Rough figures, taken from calculations and perturbed at random

{"compound": "periclase (MgO)", "system": "nearest-neighbor pair of nitrogen substituting for oxygen and aluminum replacing a magnesium atom", "method": "approximate HSE06", "binding energy (positive if they attract) (Al_Mg(+1) + N_O(+1) → Al_Mg–N_O(+2)) [eV]": -0.61}
{"compound": "wurtzite GaN", "system": "complex of carbon replacing a gallium atom and lithium on the gallium site", "method": "approximate HSE06", "stabilization energy of the pair in C_Ga(+1) + Li_Ga(-1) → C_Ga–Li_Ga(0) [eV]": 1.67}
{"compound": "sinoite (Si2N2O)", "system": "complex of a C_N substitution and the N vacancy", "method": "approximate HSE06", "remark": "C_N–v_N(0) can rearrange into a lower defect; C_N–v_N can rearrange into a lower defect; v_N(0) can rearrange into a lower defect; v_N can rearrange into a lower defect", "binding energy with pair and constituents neutral [eV]": 1.41}
{"compound": "HfO2", "space_group": "Pca21", "system": "Mg on Hf's site next to N on O's site", "method": "approximate HSE06", "association energy for Mg_Hf(-2) + N_O(-1) → Mg_Hf–N_O(-3) [eV]": -0.96}
{"compound": "β-Ga2O3", "space_group": "C2/m", "system": "substitutional aluminum on the gallium sublattice next to a gallium interstitial", "method": "approximate HSE06", "energy gain upon Al_Ga(0) + Ga_i(+3) → Al_Ga–Ga_i(+3) [eV]": -0.25}
{"compound": "α-Al2O3", "system": "N on O's site next to Si on Al's site", "method": "approximate HSE06", "remark": "N_O–Si_Al(+4) may not be converged", "charge-conserving binding energy for N_O(+3) + Si_Al(+1) → N_O–Si_Al(+4) [eV]": -1.2}
{"compound": "diamond-cubic Ge", "system": "nearest-neighbor pair of Sb substituting for Ge and As substituting for Ge", "method": "approximate HSE06", "binding energy for all-neutral constituents [eV]": 0.08}
{"compound": "diamond cubic Si", "system": "nearest-neighbour configuration of one As atom in place of a host Si atom and N at a site normally held by Si", "method": "approximate HSE06", "binding energy (positive if they attract) (As_Si(+1) + N_Si(-1) → As_Si–N_Si(0)) [eV]": 1.36}
{"compound": "InGaZnO4", "space_group": "P2/m", "system": "O_i interstitial beside an Al_Zn substitution, an ordered alloy", "method": "approximate HSE06", "binding energy of the pair in charge state +1 [eV]": 0.04}
{"compound": "HfZrO4", "space_group": "Pc", "system": "lanthanum atom occupying a hafnium site next to tungsten in place of one hafnium atom, an ordered alloy", "method": "approximate HSE06", "binding energy (positive if they attract) (La_Hf(-1) + W_Hf(0) → La_Hf–W_Hf(-1)) [eV]": -0.27}
{"compound": "diamond", "system": "B in place of one C atom paired with a H_i interstitial", "method": "approximate HSE06", "reaction energy gain for B_C(-1) + H_i(0) → B_C–H_i(-1) [eV]": -0.03}
{"compound": "cuprite Cu2O", "system": "V_O-H_i pair", "method": "approximate HSE06", "remark": "the host may rearrange around H_i(-1)", "stabilization energy of the pair in v_O(0) + H_i(-1) → v_O–H_i(-1) [eV]": 0.79}